Estimates, from a fitted model

Columns: ML-estimated shear modulus [GPa]; ML-estimated mean atomic volume [Å³]
PbVYSF8: 23.9 14.87
As2Ba2Mn2O9: 34.6 14.89
LaLiF4: 32.8 12.79
FeMgYBaO5: 64 13.28
Ce3Cr2: 14.4 25.1
Sr3Ti3Al2O12: 98 11.56
Zn2GeH2Se5: 17.1 22.0
RhNiP: 79 11.91
Ce0.95Sr0.05: 11.9 34.2
Ca0.97Sr0.03CO3: 33.7 11.89
La8Si2PbO17: 46.0 15.74
Mn2GeSb4: 32.2 23.3
YSi1.6533Pd0.0167: 57 19.37
hexagonal Mn5.024Si2.44Ni0.1072Co0.4288 (P63/mcm): 85 12.30
Zn3Nd4Te9O28: 29.5 15.21
Zn0.99Mg0.01P2: 39.8 20.1
In6As: 12.3 26.9
Al1.51Pt2.49: 73 14.39
Mg0.06Fe0.94: 73 12.27
C2Mn3: 125 9.14
CuCr: 69 12.59
Si0.8C0.2O2: 36.6 12.83
Ta0.96V0.04Te2: 22.4 26.5
MgB2Ru2: 100 11.30
Na15Br4: 4.89 33.2
C4Ho2Pd: 55 13.94
Mo4PtLi: 76 15.24
Sr5Sb4: 19.8 34.7
monoclinic sodium antimonite (NaSbO2) (C2/c): 21.0 15.76
CuTiO3: 51 10.98
cubic Mn2.43Fe0.47Ca0.114Sr0.006B1.98Si3O12 (Ia-3d): 72 10.13
Pd2FeZnGa2: 50 14.27